CuPd3Sc4 (P4/mmm, #123) was studied in ML-r2SCAN meta-GGA, where its reflectivity at the dip equals 21.4 %.